Note: every value here is a machine-learned estimate of the named method's result; none was calculated or measured. Some random noise has been added.

Within surrogate r2SCAN+rVV10, the work of separation after relaxation for the Tl(0001)/rock salt-structured TaN(110) boundary decorated with N at 13.5 atoms per nm² (remark: this method has passed no lab check, and failed one on pairs that react) comes to about 0.50 J m-2.
Property: work of adhesion (energy per area to part the interface into relaxed surfaces, leaving the impurity where the energy is lower); system: Sn(100) deposited over 1.3e15 B atoms per square centimetre on PtSi(111) (remark: this method has passed no lab check, and failed one on pairs that react); surrogate r2SCAN+rVV10 value: 1.44 J m-2.
Note on the interface between Os(0001) and PtCoO2(01-12) containing 7.2e14 F atoms per square centimetre (remark: not checked against measurements): relaxed work of adhesion with surrogate DFT-r2SCAN is about 0.97 J m-2.
Evaluating the film-substrate work of separation (including relaxation, with the impurity remaining on the surface where it is more stable) for a film of NiAl(110) on YOF(0001) with an amount of Mn equivalent to 1/4 ML at the interface (remark: this method failed a lab check: a work of adhesion's change between two substrates) with surrogate r2SCAN+rVV10 gives 0.9 J m-2.
The surrogate r2SCAN+rVV10 prediction for the relaxed separation work (lower of the values for leaving the impurity on the film or on the substrate) of the Ca(111)-on-Ti-terminated Ti2AlC(0001) interface carrying H at a coverage of 1.86 ML (remark: this method has passed no lab check, and failed one on pairs that react) is about 1.4 J m-2.
Within the surrogate r2SCAN+rVV10 approximation, the work of separation (relaxed separated slabs minus the joined interface, per unit area, with the impurity on its preferred side) for an overlayer of Sn(100) on PtSi(210) with 1.2e15 N atoms per square centimetre at the buried interface (remark: this method has passed no lab check, and failed one on pairs that react) takes the value about 1.4 J m-2.
For the relaxed work of separation (impurity left on the energetically preferred surface) of Au(111)/Mo-terminated Mo3Si(001) with a sheet density of 1.4e15 F atoms per cm² between film and substrate (remark: this method has passed no lab check, and failed one on pairs that react), surrogate r2SCAN+rVV10 yields 0.2 J m-2.
